ML estimates for real and hypothetical materials (not simulated directly):

formula, space group, theory, result
O5 Te1 Ti1, "P21/c, no. 14", ML-r2SCAN, electronic dielectric permittivity εel (r2SCAN meta-GGA) 4.91
Bi2 Fe1 O12 Ta3, "Pc, no. 7", "ML-HSE06, on the structure from r2SCAN+U", optical permittivity ε_opt 5.32